# Approximate values from a learned model for materials that may not exist

[ML-r2SCAN with HSE06 band edges] TaV₂/AlAs (110) (remark: this method failed a lab check): electron barrier = 0.70 eV
[ML-r2SCAN with HSE06 band edges] PdGa/InGaAs₂ (001) (remark: this method failed a lab check): electron barrier = 0.05 eV
[ML-r2SCAN with HSE06 band edges] NbCr₂/3C-SiC (110) (remark: this method failed a lab check): electron barrier = 0.42 eV
[ML-r2SCAN with HSE06 band edges] V₂H/GaN (0001) (remark: this method failed a lab check): electron barrier = 0.67 eV
[ML-r2SCAN with HSE06 band edges] WIr/β-Ga₂O₃ (100) (remark: this method failed a lab check): electron barrier = 0.57 eV
[ML-r2SCAN with HSE06 band edges] Y₅Si₃/BP (001) (remark: this method failed a lab check): electron barrier = 0.85 eV
[ML-r2SCAN with HSE06 band edges] ZrAg/ZnSe (001) (remark: this method failed a lab check): electron barrier = 0.76 eV
[ML-r2SCAN with HSE06 band edges] ScPt₃/AlGaSb₂ (001) (remark: this method failed a lab check): electron barrier = 0.50 eV